Estimated by a model fitted to DFT

[estimated r2SCAN+rVV10] Cu(111)/CaMoO4(001) (remark: this method failed a lab check: a work of adhesion's change between two substrates): work of interfacial separation per unit area = 0.6 J/m²